Surrogate-model predictions

| Formula | Theory | Remark | Work of separation [J/m²] |
|---|---|---|---|
| WC-type MoP(10$\bar{1}$0) grown on tetragonal YB$_4$(001) | estimated r²SCAN+rVV10 | - | 3.15 |
| hexagonal TaSi$_2$(10$\bar{1}$0) grown on C40 TaGe$_2$(10$\bar{1}$0) | estimated r²SCAN+rVV10 | - | 3.96 |
| orthorhombic CaCl$_2$(100) grown on orthorhombic Zn$_2$SnO$_4$(001) [spinel (100)] | estimated r²SCAN+rVV10 | - | 0.63 |
| hexagonal ZrB$_2$(10$\bar{1}$1) grown on hexagonal WSe$_2$(0001) | estimated r²SCAN+rVV10 | this method failed a lab check: work of separation | 0.81 |
| cubic NbC(100) grown on tetragonal KrF$_2$(112) | estimated r²SCAN+rVV10 | this method failed a lab check: work of separation | 2.79 |
| CsCl-type HoHg(111) grown on trigonal Ti$_3$O(0001) | estimated r²SCAN+rVV10 | - | 3.16 |
| Pm-3m PrCd(100) on P63/mmc MoSe2(0001) | estimated r²SCAN+rVV10 | this method failed a lab check: work of separation | 1.23 |
| L10 NbIr(110) grown on hexagonal TaS$_2$(0001) | estimated r²SCAN+rVV10 | - | 2.64 |
| bcc Cs(111) grown on fcc Au(110) | estimated r²SCAN+rVV10 | - | 1.3 |
| LiF(110) (rock salt type)/Ga(010) interface | estimated r²SCAN+rVV10 | this method failed a lab check: a work of adhesion's change between two substrates | 0.37 |
| rhombohedral PdCoO$_2$(01$\bar{1}$2) grown on cubic HfC(100) | estimated r²SCAN+rVV10 | - | 1.54 |
| cubic Mo$_3$Si(100) grown on orthorhombic Si$_2$CN$_4$(100) | estimated r²SCAN+rVV10 | this method failed a lab check: work of separation | 2.07 |
| rock-salt ErAs(100) grown on L12 NbIr$_3$(111) | estimated r²SCAN+rVV10 | - | 2.76 |
| tetragonal TlInSe$_2$(100) grown on hexagonal MoTe$_2$(0001) | estimated r²SCAN+rVV10 | - | 0.23 |
| Fm-3m TmN(100) on F-43m InAs(110) | estimated r²SCAN+rVV10 | - | 0.58 |
| δ-NbN(100) grown on tetragonal ZrSiS(001) | estimated r²SCAN+rVV10 | - | 1.26 |
| 1T'-MoTe$_2$(001) grown on cubic GaSb(110) | estimated r²SCAN+rVV10 | this method failed a lab check: work of separation | 0.21 |
| hexagonal Nb$_2$AlC(0001) grown on rhombohedral Ba$_3$Nb$_2$O$_8$(0001) | estimated r²SCAN+rVV10 | this method failed a lab check: work of separation | 1.38 |
| P6/mmm LaZn5(10-10) on P4/nmm NdSF(001) | estimated r²SCAN+rVV10 | this method failed a lab check: work of separation | 1.43 |
| P-3m1 Ta2C(10-10) on P4/mbm RbAlF4(100) | estimated r²SCAN+rVV10 | this method failed a lab check: work of separation | 1.14 |
| tetragonal Mo$_2$B(101) grown on cubic CoSi(100) | estimated r²SCAN+rVV10 | - | 4.39 |
| P63/mmc K3P(10-10) on R-3m RbLuO2(0001) | estimated r²SCAN+rVV10 | - | 0.5 |
| cubic CuCl(100) grown on cubic BaF$_2$(111) | estimated r²SCAN+rVV10 | - | 0.4 |
| cubic TiRu(111) grown on cubic CoSi$_2$(110) | estimated r²SCAN+rVV10 | - | 4.48 |
| bcc Cr(100) grown on β′-NbRu(111) | estimated r²SCAN+rVV10 | - | 4.03 |
| tetragonal TiSb$_2$(101) grown on tetragonal La$_2$O$_2$Te(103) | estimated r²SCAN+rVV10 | this method failed a lab check: work of separation | 0.84 |
| tetragonal Ga$_2$Te$_5$(100) grown on tetragonal Th$_2$N$_2$Te(101) | estimated r²SCAN+rVV10 | - | 0.58 |
| Pbcn W2C(111) on P63/mmc VP(10-10) | estimated r²SCAN+rVV10 | - | 3.54 |
| tetragonal Ir$_3$Si(001) grown on orthorhombic CsPbBr$_3$(010) | estimated r²SCAN+rVV10 | this method failed a lab check: work of separation | 0.97 |
| Re-terminated ReB$_2$(0001) (rhenium diboride type)/Ti(0001) interface | estimated r²SCAN+rVV10 | this method has passed no lab check, and failed one on pairs that react | 5.62 |
| trigonal Sc$_2$C(0001) grown on orthorhombic BaPdS$_2$(110) | estimated r²SCAN+rVV10 | this method failed a lab check: work of separation | 3.19 |
| orthorhombic GaO$_2$H(100) grown on tetragonal AgInSe$_2$(110) | estimated r²SCAN+rVV10 | - | 0.49 |